Machine-learning estimates, not calculations

Diffusion of interstitial silver in tin monoxide (SnO) in P4/nmm (tetragonal, 2+ charge state) was studied in ML-predicted HSE06, where its migration barrier equals 0.54 eV.

Within surrogate r²SCAN, As migration by the interstitial mechanism in In2O3 in Ia-3 (bixbyite, charge +1) is found to have a migration barrier of 1.44 eV.

Diffusion of oxygen-site iodine via oxygen vacancies in hafnium oxide (HfO<sub>2</sub>) in Pca2<sub>1</sub> (polar orthorhombic, 1+ charge state) was studied in ML-predicted r²SCAN, where its migration barrier equals 3 eV.

Within estimated HSE06, diffusion of tellurium-site fluorine via tellurium vacancies in zinc telluride (ZnTe) in F-43m (zinc-blende, 3+ charge state) is found to have a migration barrier of 1.46 eV.

Within ML-estimated HSE06, Cr migration by the interstitial mechanism in Cu2O in Pn-3m (cuprite, charge +3) is found to have a migration barrier of 0.78 eV.

Within estimated r²SCAN, diffusion of interstitial ruthenium in boron nitride (BN) in P6<sub>3</sub>/mmc (hexagonal, neutral charge state) is found to have a migration barrier of 0.36 eV.

Within ML-estimated HSE06, diffusion of oxygen-site carbon via oxygen vacancies in silica (SiO<sub>2</sub>) in P3<sub>2</sub>21 (α-quartz, 2+ charge state) is found to have a migration barrier of 3.72 eV.

Be migration by the interstitial mechanism in C in Fd-3m (diamond-cubic, charge 0) was studied in surrogate r²SCAN, where its migration barrier equals 1.92 eV.